Surrogate-model predictions

I4/mcm W5Si3(110) on P-3m1 Ta2C(01-11)
functional: ML-r2SCAN+rVV10
ideal work of separation (W_sep): 4.2 J m-2

IrGe (011)/niobium (110) stack
functional: ML-r2SCAN+rVV10
ideal work of separation (W_sep): 4.1 J m-2

iron (110)/magnesium diboride (10-11) stack
functional: ML-r2SCAN+rVV10
ideal work of separation (W_sep): 3.7 J m-2

hafnium (10-11)/discandium carbide (0001) stack
functional: ML-r2SCAN+rVV10
ideal work of separation (W_sep): 2.8 J m-2